Within ML-r²SCAN+rVV10, a (100)-oriented monoclinic Sr$_2$AlGeP surface (P2$_1$/m, #11) (from the bulk band edges) is found to have a valence band maximum below the vacuum level of 2.9 eV.

Within ML-r2SCAN, a (001)-oriented tetragonal Nb$_3$Mo$_3$SnSr surface (I-42m, #121) is found to have a specific surface energy of 0.5 J m⁻².

Within ML-r²SCAN+rVV10, amorphous Sn60Sr40 oxide (remark: a learned potential made the glass) is found to have an energy of formation ΔE$_f$ of -2.2 eV atom⁻¹.

3C-SiC(001) with a Ru$_2$B$_3$ overlayer was studied in ML-r²SCAN with HSE06 band edges (remark: this method failed a lab check), where its Schottky barrier height for electrons equals 0.6 eV.

Within ML-r²SCAN with HSE06's shift, a-Te$_{40}$S$_{35}$Ge$_{25}$ (remark: a learned potential made the glass; this method failed a lab check) is found to have a predicted optical band gap (Tauc) of 0.9 eV.

triclinic Cd$_2$SnTeSe$_9$S$_2$ (P1, #1) was studied in ML-r²SCAN+rVV10, where its average electron effective mass equals 0.6 m0.

Within ML-r²SCAN with HSE06's shift, a-HfO$_2$-Ta$_2$O$_5$-WO$_3$ (molar ratio 84.8:8.7:6.5) (remark: a learned potential made the glass; this method failed a lab check) is found to have a predicted optical band gap (Tauc) of 4.5 eV.

a Cr$_3$Ta gate electrode on Al$_2$O$_3$ was studied in ML-r2SCAN (remark: a learned potential made the glass), where its unrelaxed W$_{ad}$ equals 2.7 J m⁻².